Task: estimate the ML-r2SCAN result for CaVF7 (space group P21/m).
Answer: hole mass 6.8 m_e

Task: estimate the ML-r2SCAN+U result for ZnWO3 (space group C2/m).
Answer: hole mass 2.17 m_e

Q: What does ML-r2SCAN+U give for K2AgGdBr8 (space group P-1)?
A: The hole mass is 2.59 m_e.

Q: What does ML-r2SCAN+rVV10 give for C₃H₈N₄O₂Se (space group P2₁/c)?
A: The hole mass is 5.5 m_e.